Task: estimate the ML-r²SCAN result for LaW2As5 (P-3m1, no. 164).
Answer: mean linear thermal expansion at 300 K 8.4 ppm/K

Task: estimate the ML model of a dielectric-dependent hybrid + SOC result for a LaScO3/PbTiO3 heterostructure on NdGaO3(001) (remark: this method failed a lab check).
Answer: electron barrier from the first layer into the second -2.79 eV

Q: What does ML-r2SCAN+rVV10 give for a (111)-oriented CuS3 surface (P21212, no. 18)?
A: The surface energy is 0.35 J/m².

Task: estimate the ML-r²SCAN result for AlGaP2O8 (C2/m, no. 12).
Answer: shear modulus 93 GPa

Q: What does ML-r²SCAN give for a (010)-oriented CaTa6O16 surface (Amm2, no. 38)?
A: The surface energy is 1.13 J/m².

Task: estimate the ML-HSE06 on a learned potential's paths result for V(O) migration in Ti3NbO7N (Cm, no. 8) (ion charge: -2, path: the easiest).
Answer: migration barrier 0.85 eV

Q: What does ML-r2SCAN+rVV10 give for a neutral Cr-site vacancy in K3ScCr2Co3Se9 (P21/m, no. 11) (chromium chemical potential at its upper limit)?
A: The formation energy is 3.25 eV.

Task: estimate the ML-r2SCAN+rVV10 result for RhSi(100) [P213] on top of NdAlO3(01-12) [R-3c] (remark: this method failed a lab check).
Answer: work of separation 1.53 J/m²

Q: What does ML-r2SCAN with HSE06 band edges give for a Ge substitutional on B in Sr7Zr(BO3)6 (R-3, no. 148) (remark: further charges may be stable)?
A: The transition level above valence band (+1/0) is 3.09 eV.

Q: What does ML-r²SCAN give for the (131) surface of CsTlZnB2O5 (P1)?
A: The ionization energy is 5.16 eV.

Task: estimate the ML-r2SCAN with HSE06 band edges result for S on Cd's site in Mg6Cd2SeS7 (P3m1) (in the growth that favours it most) (remark: further charges may be stable).
Answer: formation energy with Fermi level in mid gap 2.33 eV

Task: estimate the ML-HSE06 on a learned potential's paths result for Tl migration by the vacancy mechanism in Tl2YScS4 (P2/m) (charge: 1, path: the easiest).
Answer: migration barrier 0.71 eV